A fitted model's guesses for known or invented materials.

germanium(001) contacted by Ca₅Ge₃ by ML-r2SCAN with HSE06 band edges (remark: this method failed a lab check) => φBn 0.49 eV
ScAsO₈Sn₂(0 1 0) slab (P2₁/c), from the bulk band edges by ML-HSE06 hybrid DFT => ionisation energy 8.94 eV
AlMoGe (P3₂12) by ML-r2SCAN+rVV10 => modulus of rigidity (G) 123 GPa
amorphous indium-germanium-selenium (14 at.% In, 41 at.% Ge and 45 at.% Se) by ML-r2SCAN with HSE06's shift (remark: a learned potential made the glass; this method failed a lab check) => estimated optical band gap Eg from the Tauc plot 0.54 eV
Sr₂NaAs₂O₈(0 1 0) slab (C2/m), from the bulk band edges by ML-r2SCAN meta-GGA => ionisation energy 6.77 eV
Mn₃Ba₄O₁₀ (Cmce) by ML-r2SCAN+U and HSE06 => low-frequency dielectric constant 19.7
CrNaTeS (R3m) by ML-r2SCAN meta-GGA => valence-band hole effective mass 1.06 m0
SnZn₂Pt₉ (P4/mmm), neutral v_Pt center, Pt-rich conditions by ML-r2SCAN meta-GGA => E_form 0.89 eV